Surrogate-model predictions

formula	symmetry	case	method	remark	result
sinoite (Si2N2O)	-	P_N substitution beside carbon replacing an oxygen atom	ML-HSE06	-	binding energy (positive if they attract) (C_O(+1) + P_N(+2) → C_O–P_N(+3)) 1.45 eV
ZnTe	-	Au_int, q = +1, zinc-blende	ML-predicted r2SCAN	-	hopping barrier for long-range diffusion 0.37 eV
w-AlN	-	complex of tin on the aluminum site and a zirconium atom occupying an aluminum site	ML-estimated HSE06	shallow levels aren't counted	+2/0 level relative to the VBM 3.65 eV
rock-salt MgO	-	Cl on O's site next to Zr on Mg's site	ML-estimated HSE06	shallow levels aren't counted	+3/+2 ionization level above the VBM 4.14 eV
quartz (SiO2)	P3221	nearest-neighbour pair of interstitial O and Na at a site normally held by Si	ML-estimated HSE06	-	defect-pair binding energy for Na_Si(+1) + O_i(0) → Na_Si–O_i(+1) 3.09 eV
α-Al2O3	-	nearest-neighbor pair of a Br_O substitution and As substituting for Al	estimated HSE06	shallow levels aren't counted	transition level for -2/-3 relative to the VBM 7.51 eV
bulk 2H-MoS2	-	substitutional Sn on the Mo site as a nearest neighbour of a single Na atom replacing Mo	ML-HSE06	-	defect-pair binding energy for Na_Mo(-1) + Sn_Mo(-1) → Na_Mo–Sn_Mo(-2) 0.53 eV
argutite (GeO2)	-	single O vacancy as a nearest neighbour of the K interstitial	ML-predicted HSE06	-	binding energy, neutral complex from neutral partners 0.69 eV
bulk 2H-WS2	-	Fe occupying one W site and Nb occupying one W site side by side	ML-predicted HSE06	-	binding energy (positive if they attract) (Fe_W(-2) + Nb_W(-1) → Fe_W–Nb_W(-3)) -1.12 eV
β-Ga2O3	-	vacancy of Ga next to interstitial F	surrogate HSE06	shallow levels aren't counted	0/-2 thermodynamic level (from VBM) 1.99 eV
wurtzite GaN	-	1NN complex of a vacant N site with one F atom in place of a host N atom	ML-HSE06	-	binding energy (positive if they attract) (between neutral defects) 0.84 eV
3C-SiC	F-43m	nearest-neighbour pair of the C-on-Si substitution and an extra Fe atom between lattice sites	surrogate HSE06	-	charge-conserving binding energy for C_Si(0) + Fe_i(+3) → C_Si–Fe_i(+3) 1.91 eV